Machine-learning estimates, not calculations

film of CaAg (010) (Cmcm) on LaMg (100) (Pm-3m) / estimated r2SCAN+rVV10 / work of separation per unit area 1.09 J/m^2
Fd-3m LaMg2(100) on Fddd TiGe2(010) / estimated r2SCAN+rVV10 / work of separation per unit area 2.24 J/m^2
film of Y4C5 (110) (Pbam) on Ta2N (10-10) (P-31m) / estimated r2SCAN+rVV10 / work of separation per unit area 2.93 J/m^2
film of Co2FeAl (111) (Fm-3m) on Pd7Se4 (010) (P2_12_12) / estimated r2SCAN+rVV10 / work of separation per unit area 3.37 J/m^2
film of YbHg (111) (Pm-3m) on TbMg (100) (Pm-3m) / estimated r2SCAN+rVV10 / work of separation per unit area 2.1 J/m^2
film of RbTmS2 (10-11) (R-3m) on NaF (100) (Fm-3m) / estimated r2SCAN+rVV10 / work of separation per unit area 0.23 J/m^2
film of KTaO3 (110) (Pm-3m) on MgAl2O4 (110) (Fd-3m) / estimated r2SCAN+rVV10 / work of separation per unit area 2.68 J/m^2
Tl(0001) on In2O3(11−20) (corundum structure) / estimated r2SCAN+rVV10 (remark: this method failed a lab check: a work of adhesion's change between two substrates) / interface separation energy 0.79 J/m^2